Rough figures, taken from calculations and perturbed at random

## Hf0.5Zr0.5O2 in hafnia's polar orthorhombic form, with Hf and Zr in alternate (001) planes, V_Hf vacancy
approximate HSE06 results
remark: v_Hf(0) can rearrange into a lower defect; the host may rearrange around v_Hf(0); the host may rearrange around v_Hf(-1); v_Hf can rearrange into a lower defect
transition level above valence band (0/-1): 0.95 eV

## C-type Y2O3, F on O's site next to Zr on Y's site
approximate HSE06 results
+1/0 ionization level above the VBM: 4.66 eV

## 4H-SiC, one B atom in place of a host C atom adjacent to one F atom in an interstitial position
approximate HSE06 results
transition level above valence band (+2/+1): 0.44 eV

## β-Si3N4, Mg_Si-P_Si pair
approximate HSE06 results
+1/0 ionization level above the VBM: -0.6 eV

## bixbyite In2O3 (space group Ia-3), Si substituting for In beside substitutional N on the O sublattice
approximate HSE06 results
remark: the host may rearrange around N_O–Si_In(+2)
transition level for +2/0 relative to the VBM: 1.81 eV

## β-Ga2O3, 1NN complex of Zn at a site normally held by Ga with Zn occupying one Ga site
approximate HSE06 results
-1/-2 ionization level above the VBM: 1.38 eV

## α-quartz SiO2, copper atom at an interstitial site beside sulfur at an oxygen site
approximate HSE06 results
remark: the host may rearrange around S_O–Cu_i(-1)
+1/-1 level, VBM-referenced: 5.91 eV

## monoclinic HfO2, 1NN complex of Zr on the Hf sublattice with a single La atom replacing Hf
approximate HSE06 results
transition level above valence band (0/-1): 0.95 eV

## α-Al2O3, Zn_Al substitutional defect directly beside C occupying one O site
approximate HSE06 results
remark: C_O–Zn_Al(+3) has rearranged away from the named sites
ε(+3/+2) − E_V: 2.55 eV

## InGaZnO4 (space group P2/m), nearest-neighbour pair of Al occupying one Ga site and interstitial O, an ordered alloy
approximate HSE06 results
+1/0 level relative to the VBM: 0.85 eV

## wurtzite AlN (space group P63mc), O replacing a N atom next to Zr at an Al site
approximate HSE06 results
transition level above valence band (-1/-2): 5.38 eV

## h-BN (space group P63/mmc), C on the N site
approximate HSE06 results
0/-1 level relative to the VBM: 2.62 eV

## wurtzite GaN (space group P63mc), nearest-neighbour configuration of the Sn_Ga substitutional defect and Ge at a site normally held by Ga
approximate HSE06 results
remark: at or just beyond a band edge in HSE06
transition level above valence band (+2/0): 3.54 eV

## hafnon, HfSiO4, 1NN complex of Si at a site normally held by Hf with the Ti-on-Hf substitution
approximate HSE06 results
location of ε(+1/0) above the valence band edge: 0.66 eV

## wurtzite ZnO, Cu_Zn-S_O pair
approximate HSE06 results
remark: Cu_Zn–S_O can rearrange into a lower defect
+1/0 level, VBM-referenced: 0.31 eV

## monoclinic ZrO2, complex of substitutional Sc on the Zr sublattice and a Ti_Zr substitution
approximate HSE06 results
E(0/-1) − E_VBM: 0.13 eV

## 2H-WS2 (space group P63/mmc), C on S's site next to O on S's site
approximate HSE06 results
remark: C_S–O_S(0) has its parts in two layers; C_S–O_S(-1) has its parts in two layers
thermodynamic 0/-1 level above the valence band: 0.89 eV